Estimates for ideal, clean interfaces

| Formula | Method | Remark | Work of separation [J/m²] |
|---|---|---|---|
| Cu3Au(111)/rutile-type RuO2(101) interface | surrogate r2SCAN+rVV10 | this method has passed no lab check, and failed one on pairs that react | 1.88 |
| R-3m RbPrSe2(0001)/R-3m CdCl2(0001) interface | surrogate r2SCAN+rVV10 | - | 0.18 |
| P6222 NbSi2(10-10) on Fd-3m ZrMo2(111) | surrogate r2SCAN+rVV10 | - | 4.77 |
| Pm-3m LaPd3(111)/Pm-3m YZn(111) interface | surrogate r2SCAN+rVV10 | - | 2.55 |